Formula; Symmetry; Case; Functional; Remark; Result
orthorhombic TiB(001) on trigonal Ti2O(10-10); -; -; ML-r²SCAN+rVV10; this method failed a lab check; ideal work of separation 4.9 J/m2
amorphous Ca–Si–Zr–O (18.6 at.% Ca, 18.2 at.% Si, 2.8 at.% Zr and 60.5 at.% O); -; -; ML-r²SCAN with HSE06's shift; "a learned potential made the glass; this method failed a lab check"; predicted Tauc-plot optical bandgap 6.0 eV
Mg5PtAu4(001); P4/mmm; -; ML-r²SCAN+rVV10; -; γ_surf 1.3 J/m2
InAs/Al0.75Ga0.25Sb on InP(001); -; -; ML-HSE06 + spin-orbit coupling; this method failed a lab check; valence-band edge of InAs above that of Al0.75Ga0.25Sb -0.4 eV
BaCa2Au4; P-1; -; ML-DFT-r2SCAN; -; heat of formation -0.8 eV/atom
CaRe3SiNi2; F-43m; (331) surface; ML-RPBE; -; O adsorption energy (RPBE) -1.4 eV
TiNbO3N; Amm2; -; ML-r²SCAN+U; -; shear modulus μ 84 GPa
Na2BaW2O8(100); C2/c; -; ML-DFT-r2SCAN; -; VBM depth below vacuum 6.5 eV
yttrium indate (YInO3); P6_3/mmc; (10-11) surface plane, from the bulk band edges; ML-DFT-HSE06; -; VBM depth below vacuum 5.9 eV
Ge0.96875Sn0.03125/AlAs0.875P0.125 on Si(110); -; -; ML-HSE06 + spin-orbit coupling; this method failed a lab check; valence-band edge of Ge0.96875Sn0.03125 above that of AlAs0.875P0.125 1.4 eV
SnP3/Si(100), with F segregation; -; -; ML-r²SCAN with HSE06 band edges; this method failed a lab check; ΦBn 0.3 eV
CaNi2; Fd-3m; -; ML-r²SCAN, quasi-harmonic to first order; -; mean linear thermal expansion coefficient at 300 K from r2SCAN 15 10⁻⁶/K
cubic ZnSe2(100)/tetragonal Ba2SnO4(001) interface; -; -; ML-r²SCAN+rVV10 with HSE06 band edges; -; valence-band edge of ZnSe2 above that of Ba2SnO4 0.6 eV
In2TaO3; P6/mmm; -; ML-DFT-r2SCAN; -; heat of formation -1.9 eV/atom
Nb5Pd4P4; I4/m; -; ML-r²SCAN, quasi-harmonic to first order; -; mean linear thermal expansion coefficient at 300 K from r2SCAN 9 10⁻⁶/K
SrCd2O3; Cmc21; -; ML-DD-r²SCANH with spin-orbit coupling; -; predicted energy gap 2.9 eV